None of the values below was calculated or measured; each is a machine-learned estimate of what the named method would yield. Some random noise has been added.

Surrogate HSE06 | S on the O sublattice directly beside the S_O substitutional defect in Al2O3 (R-3c) (remark: all defects neutral) | defect-defect binding energy | -0.10 eV
We report the surrogate HSE06 pair binding energy for the nearest-neighbour pair of Ba substituting for Zr and a single Nb atom replacing Si in zircon, ZrSiO4 (remark: all defects neutral) as 5.53 eV.
Checked the surrogate HSE06 pair stabilization energy (energy saved by combining two neutral defects into a neutral complex) for the first-neighbour pair formed by one Pd atom in place of a host Ga atom and a single Cr atom replacing Ga in zinc-blende GaSb and got 0.3 eV.
Surrogate HSE06 pair binding strength (energy by which the neutral pair lies below its separate neutral constituents) for the 1NN complex of Te on the O sublattice with a vacancy left by a missing Ge atom in quartz-type GeO2: about 8.0 eV.
Method: surrogate HSE06; property: pair binding strength (energy by which the neutral pair lies below its separate neutral constituents); structure: an extra Hf atom between lattice sites in the first coordination shell of the Pd_i defect in LaAlO3 (R-3c); value: 1.56 eV.
Density functional theory with surrogate HSE06 puts the pairing energy (isolated neutral defects minus neutral pair, positive if bound) for Si3N4 with the C interstitial sitting right next to one Li atom in an interstitial position at 2.9 eV.
For the neutral binding energy (referenced to the two isolated neutral defects, positive if pairing is favoured) of the centre in bulk 2H-WS2 resulting from the capture of an extra Ta atom between lattice sites by the W monovacancy, surrogate HSE06 yields 6.4 eV.
Entry for 4H-SiC with a vacancy left by a missing Si atom sitting right next to substitutional Te on the C site: surrogate HSE06 pair stabilization energy (energy saved by combining two neutral defects into a neutral complex) = about 7.8 eV.
For a system consisting of Ag substituting for Ge and an extra Ru atom between lattice sites side by side in quartz-type GeO2, the surrogate HSE06 pair binding energy (neutral charge states, negative if unbound) is 6.35 eV.
The surrogate HSE06 functional places the neutral complex binding energy for crystalline InGaZnO4, with Ga and Zn ordered in rows with one La atom in place of a host In atom sitting right next to interstitial S at about 0.36 eV.
The table lists the surrogate HSE06 neutral-state binding energy for the 1NN complex of B occupying one Zn site with Y substituting for Zn in ZnS (F-43m) as 0.7 eV.
Our surrogate HSE06 estimate of the pair stabilization energy (energy saved by combining two neutral defects into a neutral complex) for interstitial Mo and interstitial Ru on neighbouring sites in CeO2 (Fm-3m) is -0.03 eV.
The surrogate HSE06 number for the neutral-state binding energy of a single Sb atom replacing F with a single O interstitial as its nearest neighbour in fluorite CaF2 is about 5.68 eV.
Based on surrogate HSE06, the pair binding energy (energy of the isolated neutral defects minus that of the neutral pair) for the first-neighbour pair formed by an extra Pt atom between lattice sites and an extra S atom between lattice sites in BeO (P63mc) is estimated at about 6.3 eV.
For reference, the surrogate HSE06 association energy (energy released on pairing, with all species neutral) for AlAs containing the S_As substitutional defect and C at a site normally held by As as nearest neighbours is about 1.6 eV.
Question: For SiC (P63mc) containing Sc substituting for Si and a vacant C site as nearest neighbours, what is the binding energy (drop in energy from two distant neutral defects to one neutral pair) in surrogate HSE06? Answer: 3.9 eV.
Within surrogate HSE06, the binding energy (neutral pair relative to its separate neutral parts, positive if bound) for one Nb atom in an interstitial position immediately neighbouring a single W interstitial in rutile SnO2 comes to 0.2 eV.
